Estimated by a model fitted to DFT

## rock-salt magnesium oxide, selenium–fluorine defect pair (Se$_{O}$–F$_{i}$)
ML-HSE results
remark: shallow levels aren't counted
trap level E$_{t}$ − E$_{v}$ (+1/-1): 1.99 eV

## silicon-I, silver–carbon defect pair (Ag$_{Si}$–C$_{i}$)
ML-estimated HSE results
remark: shallow levels aren't counted
trap depth E$_{c}$ − E$_{t}$ (-1/-2): 0 eV

## zinc-blende gallium arsenide, carbon–iron defect pair (C$_{As}$–Fe$_{i}$)
ML-HSE results
remark: shallow levels aren't counted
trap level E$_{t}$ − E$_{v}$ (0/-1): 1.14 eV

## ferroelectric orthorhombic hafnium oxide, indium–potassium defect pair (In$_{Hf}$–K$_{i}$)
ML-predicted HSE results
remark: shallow levels aren't counted
trap level E$_{t}$ − E$_{v}$ (+1/0): 0.45 eV

## α-quartz silica, hafnium–silicon defect pair (Hf$_{Si}$–Si$_{i}$)
surrogate HSE results
remark: shallow levels aren't counted
trap level E$_{t}$ − E$_{v}$ (+2/+1): 4.15 eV

## 2H-tungsten disulfide, nitrogen–oxygen defect pair (N$_{S}$–O$_{i}$)
estimated HSE results
pairing energy for Fermi energy at the conduction band edge (energy cost of separating the pair): -0.02 eV

## zircon-type hafnium silicate, scandium–zirconium defect pair (Sc$_{Si}$–Zr$_{Hf}$)
estimated HSE results
pairing energy for neutral defects (energy cost of separating the pair): 0.14 eV

## 4H-silicon carbide, boron–lithium defect pair (B$_{C}$–Li$_{C}$)
ML-HSE results
pairing energy for Fermi energy at mid-gap (energy cost of separating the pair): 0.56 eV

## baddeleyite (zirconia), manganese–titanium defect pair (Mn$_{Zr}$–Ti$_{Zr}$)
estimated HSE results
pairing energy for Mn$_{Zr}^{-1}$ + Ti$_{Zr}^{0}$ ⇌ (Mn$_{Zr}$-Ti$_{Zr}$)$^{-1}$ (energy cost of separating the pair): 0.18 eV

## monoclinic gallium oxide, scandium–vacancy defect pair (Sc$_{Ga}$–V$_{Ga}$)
ML-estimated HSE results
pairing energy for neutral defects (energy cost of separating the pair): 0 eV

## rhombohedral lanthanum aluminate [R-3c], indium–cobalt defect pair (In$_{Al}$–Co$_{i}$)
ML-predicted HSE results
remark: shallow levels aren't counted
trap level E$_{t}$ − E$_{v}$ (+2/+1): 2.52 eV

## wurtzite beryllium oxide [P6$_{3}$mc], Ta$_{i}$ migration, q = +2
ML-estimated r²SCAN results
migration barrier: 1.98 eV

## wurtzite zinc oxide, cadmium–carbon defect pair (Cd$_{Zn}$–C$_{i}$)
surrogate HSE results
pairing energy for Cd$_{Zn}^{0}$ + C$_{i}^{0}$ ⇌ (Cd$_{Zn}$-C$_{i}$)$^{0}$ (energy cost of separating the pair): 0.29 eV

## CaF2 [Fm-3m], Ga on Ca's site next to Te on F's site
ML-predicted HSE results
remark: shallow levels aren't counted
trap level E$_{t}$ − E$_{v}$ (+2/+1): 3.18 eV

## diamond-cubic Ge [Fd-3m], In on Ge's site next to Si on Ge's site
ML-estimated HSE results
pairing energy for Fermi energy at the conduction band edge (energy cost of separating the pair): 0 eV

## w-aluminum nitride, tin–titanium defect pair (Sn$_{Al}$–Ti$_{Al}$)
ML-predicted HSE results
pairing energy for Fermi energy at the valence band edge (energy cost of separating the pair): -0.53 eV

## anatase titanium dioxide, arsenic–antimony defect pair (As$_{O}$–Sb$_{Ti}$)
ML-predicted HSE results
pairing energy for neutral defects (energy cost of separating the pair): 1.57 eV

## zinc-blende SiGe, magnesium–platinum defect pair (Mg$_{Si}$–Pt$_{Si}$), an ordered alloy
surrogate HSE results
pairing energy for Fermi energy at the valence band edge (energy cost of separating the pair): 0.65 eV

## Si2N2O [Cmc21], Ca on Si's site next to interstitial Co
ML-estimated HSE results
pairing energy for Ca$_{Si}^{-2}$ + Co$_{i}^{-1}$ ⇌ (Ca$_{Si}$-Co$_{i}$)$^{-3}$ (energy cost of separating the pair): -0.35 eV

## cubic boron nitride, silicon–strontium defect pair (Si$_{B}$–Sr$_{B}$)
estimated HSE results
remark: shallow levels aren't counted
trap level E$_{t}$ − E$_{v}$ (+1/0): 1.19 eV

## θ-Al2O3 [C2/m], Mn on Al's site next to Zn on Al's site
estimated HSE results
pairing energy for Fermi energy at the conduction band edge (energy cost of separating the pair): -0.53 eV

## Cu2O [Pn-3m], Mg on Cu's site next to interstitial N
estimated HSE results
pairing energy for Fermi energy at mid-gap (energy cost of separating the pair): 1.47 eV

## ceria (CeO2) [Fm-3m], Li on Ce's site next to N on O's site
surrogate HSE results
pairing energy for neutral defects (energy cost of separating the pair): 3.66 eV

## HfZrO4 [Pc], Zn on Zr's site next to a vacancy of Hf, an ordered alloy
estimated HSE results
remark: shallow levels aren't counted
trap level E$_{t}$ − E$_{v}$ (-2/-3): 2.01 eV

## zinc-blende gallium phosphide [F-43m], migration of the F$_{P}$–V$_{P}$ pair, q = +1
surrogate r²SCAN results
migration barrier: 2.62 eV

## molybdenite (molybdenum disulfide) [P6$_{3}$/mmc], rhenium–titanium defect pair (Re$_{Mo}$–Ti$_{Mo}$)
ML-predicted HSE results
remark: shallow levels aren't counted
trap level E$_{t}$ − E$_{v}$ (0/-1): 0.21 eV

## zinc-blende ZnTe, Si incorporated on the Zn sublattice paired with B incorporated on the Zn sublattice
estimated HSE results
pairing energy for Fermi energy at the conduction band edge (energy cost of separating the pair): 0.5 eV

## hcp cobalt [P6$_{3}$/mmc], migration of the Cr$_{Co}$–V$_{Co}$ pair
ML-r²SCAN results
migration barrier: 0.76 eV

## alpha-tin monoxide [P4/nmm], indium–lanthanum defect pair (In$_{Sn}$–La$_{Sn}$)
ML-HSE results
pairing energy for In$_{Sn}^{-1}$ + La$_{Sn}^{+1}$ ⇌ (In$_{Sn}$-La$_{Sn}$)$^{0}$ (energy cost of separating the pair): 0.28 eV

## rutile germanium dioxide, silver–calcium defect pair (Ag$_{Ge}$–Ca$_{Ge}$)
ML-HSE results
pairing energy for Ag$_{Ge}^{-1}$ + Ca$_{Ge}^{-1}$ ⇌ (Ag$_{Ge}$-Ca$_{Ge}$)$^{-2}$ (energy cost of separating the pair): 0.73 eV

## rutile tin dioxide [P4$_{2}$/mnm], boron–phosphorus defect pair (B$_{Sn}$–P$_{O}$)
estimated HSE results
pairing energy for neutral defects (energy cost of separating the pair): 3.25 eV

## hexagonal lanthanum oxide [P-3m1], carbon–calcium defect pair (C$_{O}$–Ca$_{La}$)
ML-HSE results
pairing energy for C$_{O}^{+2}$ + Ca$_{La}^{-1}$ ⇌ (C$_{O}$-Ca$_{La}$)$^{+1}$ (energy cost of separating the pair): 0.81 eV